Properties predicted by machine learning for possibly hypothetical materials

orthorhombic Lu2Al3Zn6Sb3Se9 (C222), V(Se)^0, at the Se-rich extreme | ML-r2SCAN+rVV10 | formation enthalpy: 3.7 eV
tetragonal CoAl3O6 (cobalt aluminum oxide) (I41/amd), V(O)^0, at the O-rich extreme | ML-r²SCAN | formation enthalpy: 4.7 eV